orthorhombic GaSbSi (Pmn2_1), at T = 300 K by ML-DFT-r2SCAN => lattice thermal conductivity κ_l in the absence of isotopic disorder 37 W/m·K
NiSc2O3(O2) (C2/c), at 300 K by ML-r2SCAN+U => lattice thermal conductivity κ_l in the absence of isotopic disorder 9.1 W/m·K
Mg3Ga2O6 (Pmma), at 300 K by ML-DFT-r2SCAN => lattice thermal conductivity κ_l in the absence of isotopic disorder 12.5 W/m·K
NaAcPo2 (R-3m), at 300 K by ML-DFT-r2SCAN => lattice thermal conductivity κ_l in the absence of isotopic disorder 1.36 W/m·K
monoclinic Ge2SnO6 (C2/m), at T = 300 K by ML-r2SCAN+rVV10 => lattice thermal conductivity κ_l in the absence of isotopic disorder 28.8 W/m·K
orthorhombic Li2SnSeTe2 (Cmc2_1) by ML-r2SCAN+rVV10 => isotope-pure κ_ph at T = 300 K, averaged over directions (BTE, r2SCAN) 2.52 W/m·K
orthorhombic ZnAlSbTe (Pmc2_1), at T = 300 K by ML-DFT-r2SCAN => lattice thermal conductivity κ_l in the absence of isotopic disorder 13.3 W/m·K
monoclinic Mg3TeS2 (Cc), at T = 300 K by ML-DFT-r2SCAN => lattice thermal conductivity κ_l in the absence of isotopic disorder 9.0 W/m·K
trigonal Be7SnSe8 (P3m1), temperature: 300 by ML-r2SCAN+rVV10 => isotope-pure κ_ph at T = 300 K, averaged over directions (BTE, r2SCAN) 14.6 W/m·K
triclinic Rb2Na2GeO4 (P-1), at T = 300 K by ML-DFT-r2SCAN => lattice thermal conductivity κ_l in the absence of isotopic disorder 1.20 W/m·K
monoclinic SrThP2S8 (Cm) by ML-r2SCAN+rVV10 => isotope-pure κ_ph at T = 300 K, averaged over directions (BTE, r2SCAN) 0.87 W/m·K
LaMgAlTe4 (I-4), temperature: 300 by ML-r2SCAN+rVV10 => isotope-pure κ_ph at T = 300 K, averaged over directions (BTE, r2SCAN) 1.02 W/m·K
triclinic YSbO4 (P1) by ML-DFT-r2SCAN => isotope-pure κ_ph at T = 300 K, averaged over directions (BTE, r2SCAN) 4.3 W/m·K
triclinic Na3CoF6 (P-1), at T = 300 K by ML-DFT-r2SCAN => lattice thermal conductivity κ_l in the absence of isotopic disorder 1.45 W/m·K
rhombohedral Y2(GeN2)3 (R-3c), at T = 300 K by ML-DFT-r2SCAN => lattice thermal conductivity κ_l in the absence of isotopic disorder 4.0 W/m·K
monoclinic Th2MoO4(AsO4)2 (C2/c), at T = 300 K by ML-DFT-r2SCAN => lattice thermal conductivity κ_l in the absence of isotopic disorder 2.04 W/m·K
orthorhombic ReSbO5 (P2_12_12_1), temperature: 300 by ML-DFT-r2SCAN => isotope-pure κ_ph at T = 300 K, averaged over directions (BTE, r2SCAN) 0.99 W/m·K
CuZnV2O7 (C2), at 300 K by ML-DFT-r2SCAN => lattice thermal conductivity κ_l in the absence of isotopic disorder 1.55 W/m·K
tetragonal Cs4TiO4 (P-42_1c) by ML-DFT-r2SCAN => isotope-pure κ_ph at T = 300 K, averaged over directions (BTE, r2SCAN) 0.55 W/m·K
triclinic Al2Si4O11 (P-1) by ML-r2SCAN+D4 => isotope-pure κ_ph at T = 300 K, averaged over directions (BTE, r2SCAN) 8.2 W/m·K
trigonal Li2CeP2 (P-3m1) by ML-DFT-r2SCAN => isotope-pure κ_ph at T = 300 K, averaged over directions (BTE, r2SCAN) 10.1 W/m·K
orthorhombic Cs3O(PF6) (Pmn2_1), at T = 300 K by ML-DFT-r2SCAN => lattice thermal conductivity κ_l in the absence of isotopic disorder 0.51 W/m·K
monoclinic C6H16BrN (P2_1) by ML-DFT-r2SCAN => isotope-pure κ_ph at T = 300 K, averaged over directions (BTE, r2SCAN) 1.09 W/m·K
trigonal ordered WTe0.5S1.5 (P3m1), temperature: 300 by ML-r2SCAN+rVV10 => isotope-pure κ_ph at T = 300 K, averaged over directions (BTE, r2SCAN) 70 W/m·K
Cu6GeWS8 (F-43m) by ML-DFT-r2SCAN => isotope-pure κ_ph at T = 300 K, averaged over directions (BTE, r2SCAN) 6.7 W/m·K
Be4GeN4 (P42/nmc), temperature: 300 by ML-DFT-r2SCAN => isotope-pure κ_ph at T = 300 K, averaged over directions (BTE, r2SCAN) 41 W/m·K
monoclinic Ba11AlSi2Bi3As8 (Pc), at T = 300 K by ML-r2SCAN+rVV10 => lattice thermal conductivity κ_l in the absence of isotopic disorder 0.71 W/m·K
Y3Bi5S12 (I-43m), at 300 K by ML-DFT-r2SCAN => lattice thermal conductivity κ_l in the absence of isotopic disorder 0.75 W/m·K
tetragonal Np2O2Te (I4/mmm), at T = 300 K by ML-r2SCAN+U => lattice thermal conductivity κ_l in the absence of isotopic disorder 5.5 W/m·K
orthorhombic Ca5Bi6S8Br12 (Immm) by ML-DFT-r2SCAN => isotope-pure κ_ph at T = 300 K, averaged over directions (BTE, r2SCAN) 0.76 W/m·K
orthorhombic BaSr2CaBr8 (Imm2) by ML-DFT-r2SCAN => isotope-pure κ_ph at T = 300 K, averaged over directions (BTE, r2SCAN) 0.56 W/m·K
ZnSiSb2 (I-42d) by ML-r2SCAN+rVV10 => isotope-pure κ_ph at T = 300 K, averaged over directions (BTE, r2SCAN) 22.8 W/m·K